Estimated by a model fitted to DFT

monoclinic TaS3(10-2) on top of β-Mn-type Mo3Al2C(100) by ML-estimated r2SCAN+rVV10 => work of separation 1.6 J m⁻²
full-Heusler Co2FeGa(100) on top of tetragonal Si3Ge(110) [diamond structure (100)] by ML-estimated r2SCAN+rVV10 (remark: this method failed a lab check: work of separation) => work of separation 3.4 J m⁻²
cubic LaPt2(110) on top of orthorhombic HfSi(001) by ML-estimated r2SCAN+rVV10 => work of separation 3 J m⁻²
δ-TaNi3(001) on top of cubic BaF2(111) by ML-estimated r2SCAN+rVV10 (remark: this method failed a lab check: work of separation) => work of separation 0.7 J m⁻²
P63/mmc Ru(10-11) on Cmce Ga(111) by ML-estimated r2SCAN+rVV10 => work of separation 3.9 J m⁻²
fcc Cu(111) on top of cubic ScNiSb(110) by ML-estimated r2SCAN+rVV10 (remark: this method failed a lab check: work of separation) => work of separation 2.5 J m⁻²
rhombohedral Bi(0001) on top of cubic LuRh2(111) by ML-estimated r2SCAN+rVV10 => work of separation 1.7 J m⁻²
R-3c InF3(0001) on Pbcm CaNb2O4(010) by ML-estimated r2SCAN+rVV10 => work of separation 1.9 J m⁻²
tetragonal Zr3Te(110) on top of FeB-type ZrGe(110) by ML-estimated r2SCAN+rVV10 => work of separation 3.5 J m⁻²
hexagonal Zr(0001) on top of monoclinic ScAl3N4(010) [wurtzite (11-20)] by ML-estimated r2SCAN+rVV10 (remark: this method failed a lab check: work of separation) => work of separation 2.6 J m⁻²
TiSi2(010) (Fddd) on top of tetragonal Mo5Ge3(110) by ML-estimated r2SCAN+rVV10 => work of separation 3.5 J m⁻²
orthorhombic PtGe2(110) on top of cubic AgBr(100) by ML-estimated r2SCAN+rVV10 (remark: this method failed a lab check: work of separation) => work of separation 0.8 J m⁻²